Estimated by a model fitted to DFT

[ML-HSE06 hybrid DFT] rutile SnO2, Ta at the Sn position adjacent to an O-on-Sn antisite defect: pairing energy ((O_Sn-Ta_Sn)•• from O_Sn• + Ta_Sn•, energy cost of separating the pair) = 0.31 eV
[ML-estimated HSE06 hybrid DFT] diamond cubic Si, Cr interstitial adjacent to substitutional Se: pairing energy ((Se_Si-Cr_i)× from Se_Si× + Cr_i×, energy cost of separating the pair) = 0.98 eV
[estimated HSE06 hybrid DFT] wurtzite AlN (P63mc, hexagonal), Se at the N position adjacent to Fe at the Al position: pairing energy ((Fe_Al-Se_N)× from Fe_Al′ + Se_N•, energy cost of separating the pair) = 1.23 eV
[ML-HSE06 hybrid DFT] α-Al2O3 (R-3c, rhombohedral), Li interstitial adjacent to a H interstitial (remark: shallow levels aren't counted): (2-/0) transition level above the valence band = 8.09 eV